# Output of a DFT surrogate for possibly hypothetical materials

## 1L phosphorene/iron(110)
ML-r2SCAN+rVV10 with HSE06 band edges results
remark: this method failed a lab check
n-type SBH: 0.60 eV

## 1L bismuth oxychloride/PtTe
ML-r2SCAN+rVV10 with HSE06 band edges results
remark: this method failed a lab check
n-type SBH: 0.15 eV

## monolayer ZrNCl on PdBi2
ML-r2SCAN+rVV10 with HSE06 band edges results
remark: this method failed a lab check
n-type SBH: 0.14 eV

## monolayer GeS on Co(0001)
ML-r2SCAN+rVV10 with HSE06 band edges results
remark: this method failed a lab check
n-type SBH: 1.02 eV

## 1L bismuth telluride/cobalt disilicide (110)
ML-r2SCAN+rVV10 with HSE06 band edges results
remark: this method failed a lab check
n-type SBH: -0.61 eV

## 1L MoSSe (S side down)/niobium diselenide
ML-r2SCAN+rVV10 with HSE06 band edges results
remark: this method failed a lab check
n-type SBH: 1.18 eV

## monolayer α-In2Se3 (octahedral In down) on Ni(100)
ML-r2SCAN+rVV10 with HSE06 band edges results
remark: this method failed a lab check
n-type SBH: 0.02 eV

## 1L tin monoxide/osmium(0001)
ML-r2SCAN+rVV10 with HSE06 band edges results
remark: this method failed a lab check
n-type SBH: 1.72 eV